A fitted model's guesses.

hexagonal Hf(0001)/rhombohedral Te4O9(0001) Schottky contact by ML-r²SCAN+rVV10 with HSE06 band edges (remark: this method failed a lab check) => n-type Schottky barrier 0.41 eV
tetragonal Ti5Si4(001)/orthorhombic Sb2S3(100) Schottky contact by ML-r²SCAN+rVV10 with HSE06 band edges (remark: this method failed a lab check) => n-type Schottky barrier 0.68 eV
cubic Ba3SnO(110)/half-Heusler TaRuSb(110) Schottky contact by ML-r²SCAN+rVV10 with HSE06 band edges (remark: this method failed a lab check) => n-type Schottky barrier 0.61 eV
cubic ScPt3(110)/monoclinic Zn2V2O7(110) Schottky contact by ML-r²SCAN+rVV10 with HSE06 band edges (remark: this method failed a lab check) => n-type Schottky barrier 0.38 eV
ZrSi2-type HfGe2(021)/PbFCl-type BaHCl(001) Schottky contact by ML-r²SCAN+rVV10 with HSE06 band edges (remark: this method failed a lab check) => n-type Schottky barrier 2.34 eV
tetragonal TiH2(112)/orthorhombic ZnSb(100) Schottky contact, coincidence cell 3 by ML-r²SCAN+rVV10 with HSE06 band edges (remark: this method failed a lab check) => n-type Schottky barrier 0.41 eV
bcc Nb(110)/tetragonal BaHfN2(001) Schottky contact by ML-r²SCAN+rVV10 with HSE06 band edges (remark: this method failed a lab check) => n-type Schottky barrier 0.32 eV
WC-type MoP(10-10)/monoclinic LaNbO4(110) Schottky contact by ML-r²SCAN+rVV10 with HSE06 band edges (remark: this method failed a lab check) => n-type Schottky barrier 3.64 eV